Machine-learning estimates, not calculations

[surrogate r2SCAN+rVV10] R3̄c Zr₃O(101̄1)/I4̄2d ZnGeAs₂(100) (remark: this method failed a lab check: work of separation): work of separation = 2.69 J/m²
[surrogate r2SCAN+rVV10] Fm-3m Ir(100) on I4/mmm Na2HgO2(001) (remark: this method failed a lab check: work of separation): work of separation = 0.64 J/m²
[surrogate r2SCAN+rVV10] Pnma Nb₂C(100)/Cmcm CaTi₂O₄(010): work of separation = 2.83 J/m²
[surrogate r2SCAN+rVV10] P63/mmc Ti(0001) on Fm-3m BaSe(100) (remark: this method failed a lab check: work of separation): work of separation = 1.22 J/m²